{"compound": "Ba3La6GaO7", "space_group": "Pm", "method": "ML-r²SCAN", "shear modulus [GPa]": 25.5}
{"compound": "HfTiZn2Si4", "space_group": "P4/mmm", "method": "ML-r2SCAN, from the Fermi surface", "⟨ω_p⟩ [eV]": 4.42}
{"compound": "interface between tungsten diboride and H-terminated diamond(001)", "method": "ML-r2SCAN with HSE06 band edges", "remark": "this method failed a lab check", "Schottky barrier Φ_n [eV]": 4.91}
{"compound": "amorphous Si87Al7Co6 oxynitride with 50% N", "method": "ML-r2SCAN with HSE06's shift", "remark": "a learned potential made the glass; this method failed a lab check", "estimated Tauc-plot optical bandgap [eV]": 4.25}
{"compound": "Mg3(TcO4)2(SeO4)", "space_group": "Pnma", "system": "(130)-oriented surface", "method": "ML-r²SCAN", "IP [eV]": 7.33}
{"compound": "Y2MgZn6", "space_group": "P-3m1", "system": "Mg migration by the vacancy mechanism, path: the easiest", "method": "ML-r2SCAN on a learned potential's paths", "migration barrier [eV]": 0.97}
{"compound": "In2WN4", "space_group": "P31", "system": "(01-11) surface", "method": "ML-r²SCAN", "surface energy per unit area [J m-2]": 1.23}
{"compound": "orthorhombic Pd3Te2(110) on a monoclinic lanthanum niobate (010) substrate", "method": "ML-r2SCAN+rVV10", "remark": "this method failed a lab check", "interface separation energy [J m-2]": 0.56}
{"compound": "amorphous Hf86Y8Ti6 oxide", "method": "ML-r²SCAN", "remark": "a learned potential made the glass", "static dielectric constant": 19.7}
{"compound": "V4NbN4", "space_group": "I4/m", "method": "ML-r²SCAN", "ħω_p [eV]": 3.66}
{"compound": "Hg3ZnInSbTe4", "space_group": "Cm", "method": "ML-HSE06", "estimated E_gap [eV]": 0.35}
{"compound": "a-Te-Mg-Bi-Ta-O (cation ratio Te:Mg:Bi:Ta = 30:28:27:15)", "method": "ML-r2SCAN+rVV10", "remark": "a learned potential made the glass", "Young's modulus of elasticity [GPa]": 62}
{"compound": "Zr2Bi3W2Cl5O10", "space_group": "P-1", "method": "ML-r2SCAN+rVV10", "bulk modulus B_0 [GPa]": 62}
{"compound": "WAl6Te2", "space_group": "Amm2", "system": "(140)-oriented surface", "method": "ML-RPBE", "energy of sulfur adsorption with the revised Perdew–Burke–Ernzerhof (RPBE) functional [eV]": -1.60}
{"compound": "FeBS2", "space_group": "I-42d", "system": "Fe_i diffusion, ion charge: 1, path: the easiest", "method": "ML-r2SCAN on a learned potential's paths", "migration barrier [eV]": 0.77}
{"compound": "Mg3ZnPo4", "space_group": "Pmn2_1", "method": "ML-HSE06+D3", "estimated E_gap [eV]": 1.68}